{"compound": "Ti8O15H2", "space_group": "Pmm2", "method": "ML-r2SCAN", "electronic permittivity by r2SCAN": 5.64}
{"compound": "Cs₁₀Rb₂TiPb₅Sn₃S₄", "space_group": "P1", "method": "ML-r2SCAN", "electronic permittivity by r2SCAN": 5.80}
{"compound": "Ga₂Sn₂O₇", "space_group": "P2₁/c", "method": "ML-r2SCAN", "electronic permittivity": 3.78}
{"compound": "LiBiP₂S₆", "space_group": "P1̄", "method": "ML-r2SCAN and r2SCAN+rVV10", "electronic permittivity": 6.84}
{"compound": "K₆O(AsO₄)Cl", "space_group": "F4̄3m", "method": "ML-HSE06", "electronic permittivity": 2.28}
{"compound": "NiPt7N16", "space_group": "R-3", "method": "ML-r2SCAN", "electronic permittivity": 17.4}
{"compound": "Y₂Se₂S", "space_group": "Ibam", "method": "ML-HSE06", "electronic permittivity": 6.88}
{"compound": "Ba₄HfTi₃O₁₂", "space_group": "I4mm", "method": "ML-HSE06", "electronic permittivity": 4.77}
{"compound": "CaTiO₃ (calcium titanate)", "space_group": "Pca2₁", "method": "ML-r2SCAN", "electronic permittivity": 5.36}
{"compound": "MgSiP2", "space_group": "P41212", "method": "ML-r2SCAN", "electronic permittivity": 7.41}
{"compound": "NaScGeS₄", "space_group": "Pnma", "method": "ML-HSE06", "electronic permittivity": 4.98}
{"compound": "FrK₃S₂", "space_group": "Pmc2₁", "method": "ML-r2SCAN", "electronic permittivity by r2SCAN": 3.45}
{"compound": "Ac5V2O12", "space_group": "Pnnm", "method": "ML-HSE06", "electronic permittivity": 4.08}
{"compound": "Pr₂H₃P₃O₉", "space_group": "Pnma", "method": "ML-r2SCAN", "electronic permittivity by r2SCAN": 2.95}
{"compound": "Mg(InF₄)F", "space_group": "P4/n", "method": "ML-r2SCAN and HSE06", "electronic permittivity": 2.10}
{"compound": "Na₂Se₂O₅", "space_group": "P1̄", "method": "ML-r2SCAN", "electronic permittivity": 2.79}
{"compound": "Sc(OH)3", "space_group": "P63/m", "method": "ML-HSE06", "electronic permittivity": 3.06}
{"compound": "Sr₃Y₂Cu₄O₁₅", "space_group": "P1̄", "method": "ML-HSE06", "electronic permittivity": 5.70}
{"compound": "CaYO(LuO₃)", "space_group": "Pnma", "method": "ML-HSE06", "electronic permittivity": 3.66}
{"compound": "Sr₂HIO₆", "space_group": "P1", "method": "ML-HSE06", "electronic permittivity": 3.02}
{"compound": "K₂MnV₂Te₇", "space_group": "P4̄2₁m", "method": "ML-HSE06", "electronic permittivity": 7.78}
{"compound": "SrMg₈Zn₃Te₁₂", "space_group": "P1", "method": "ML-r2SCAN", "electronic permittivity by r2SCAN": 5.48}
{"compound": "ordered Hg₀.₂Cd₀.₈S", "space_group": "R3m", "method": "ML-HSE06, on the structure from r2SCAN+rVV10", "electronic permittivity in HSE06": 5.71}
{"compound": "P₂H₆C₅N₂", "space_group": "P1̄", "method": "ML-r2SCAN", "electronic permittivity by r2SCAN": 3.12}